crystal & symmetry & system & theory & remark & result \\
\hline
TaCoAgO5 & P4/m & (111) surface & ML-r2SCAN & - & surface energy γ 0.74 J/m^2 \\
Nb$_{2}$Mn$_{3}$(110) slab & Cmcm & - & ML-r2SCAN & - & E$_{vac}$ − E$_{F}$ 3.94 eV \\
a-Al$_{2}$O$_{3}$/Ni$_{3}$Zr interface & - & - & ML-r2SCAN & a learned potential made the glass & rigid work of separation 2.23 J/m^2 \\
BiSe$_{2}$S$_{5}$(SH) bilayer & - & - & ML-r²SCAN+rVV10 & this method failed a lab check & work of separation 0.264 J/m^2 \\
bilayer SiS & - & - & ML-r²SCAN+rVV10 & this method failed a lab check & work of separation 0.282 J/m^2 \\
Ir & Im$\bar{3}$m & Hf in dilute solid solution & ML-r2SCAN & - & solution energy referenced to the solute's elemental chemical potential -2.66 eV \\
CaSiAg$_{2}$GePdSe$_{7}$ & P$\bar{1}$ & - & ML-r2SCAN & - & electronic dielectric permittivity ε$_{el}$ (r2SCAN meta-GGA) 8.2 \\
Na$_{3}$Sb(111) slab & Fm$\bar{3}$m & - & ML-r²SCAN+rVV10 & - & surface energy γ 0.41 J/m^2 \\
ZrSn$_{3}$Mo$_{8}$O$_{32}$ & C2/m & - & ML-HSE06 & - & high-frequency dielectric constant 3.44 \\
NbO on CdS(0001) & - & - & ML-r²SCAN with HSE06 band edges & this method failed a lab check & n-type Schottky barrier height -0.07 eV \\
ordered BeTe$_{0.5}$S$_{0.5}$ & Pmc2$_{1}$ & - & ML-HSE06 with spin-orbit coupling where it matters, averaged at 300 K, over all directions & - & average hole effective mass (HSE06) 0.47 m0 \\
1L SnSe/ZrSiSe & - & - & ML-r²SCAN+rVV10 with HSE06 band edges & this method failed a lab check & n-type Schottky barrier height 1.40 eV \\
LaAgTeSe & P2$_{1}$/c & - & ML-r²SCAN+rVV10 & - & formation enthalpy -1.40 eV/atom \\
a-HfSiO$_{4}$/HfW interface & - & - & ML-r2SCAN & a learned potential made the glass; this method failed a lab check & effective gate work function φ$_{m}$,eff 3.96 eV \\
Zr$_{9}$Sc$_{2}$CdSi$_{3}$N$_{4}$ & Pnnm & - & ML-r2SCAN & - & formation enthalpy -1.20 eV/atom \\
hexagonal BaAgSb(0001) covered by L12 NbRh$_{3}$(100) & - & - & ML-r²SCAN+rVV10 with HSE06 band edges & this method failed a lab check & n-type Schottky barrier height 0.73 eV \\
Y$_{2}$Hf$_{3}$Zr$_{10}$Pd$_{5}$ & C2/m & - & ML-r2SCAN & - & electron-phonon resistivity at 300 K 108 uOhm cm \\
Mg$_{3}$Ir$_{2}$(001) slab & I4/mmm & - & ML-PBEsol & - & E$_{vac}$ − E$_{F}$ 3.10 eV \\
ordered La$_{2}$Br$_{2.5}$Cl$_{0.5}$ & C2/m & - & ML-r²SCAN+rVV10 & - & formation enthalpy -1.94 eV/atom \\
MgGa$_{2}$SiAs$_{4}$(010) slab & Pmn2$_{1}$ & - & ML-r²SCAN+rVV10 & - & surface energy γ 0.67 J/m^2 \\
SrLaZn$_{4}$ & P6/mmm & neutral La-site vacancy, in the lanthanum-rich limit & ML-r2SCAN & - & ΔE$_{f}$ 3.04 eV \\
amorphous In56Sn44 oxide & - & - & ML-r²SCAN+rVV10 & a learned potential made the glass & E$_{form}$ -1.77 eV/atom \\
Sc2GeSe & I41/amd & - & ML-r²SCAN+rVV10 & - & bulk modulus 84 GPa \\
Mo on top of AlN(000$\bar{1}$) & - & - & ML-r2SCAN & - & interface energy 2.90 J/m^2 \\
Sr(001) on OsB2(110) (ruthenium diboride structure) & - & - & ML-r²SCAN+rVV10 & this method failed a lab check & work of separation 2.36 J/m^2 \\
1L ZrS$_{3}$/Zn(10$\bar{1}$0) & - & - & ML-r²SCAN+rVV10 & - & unrelaxed W$_{sep}$ 0.38 J/m^2 \\
Ge$_{2}$WAl & Fm$\bar{3}$m & - & ML-PBEsol & - & bulk modulus 144 GPa \\
Ag$_{2}$HgGeSe$_{2}$S$_{2}$ & C2 & - & ML-r²SCAN and r²SCAN+rVV10 & - & low-frequency dielectric constant 14.9 \\
non-crystalline P$_{70}$Ti$_{23}$Fe$_{7}$ & - & - & ML-r2SCAN & a learned potential made the glass & density (d) 4.11 g/cm³ \\
Sc$_{2}$Zr$_{2}$O$_{7}$ & Fd$\bar{3}$m & - & ML-r2SCAN & - & electron effective mass m* 0.87 m0 \\
Ni$_{4}$PtZn$_{5}$ & P4/mmm & - & ML-r2SCAN & - & predicted energy band gap 0.00 eV \\
Sc$_{3}$TiMn$_{3}$Si$_{2}$Se$_{12}$ & P2$_{1}$ & - & ML-r²SCAN+U and PBEsol+U & - & low-frequency dielectric constant 17.1 \\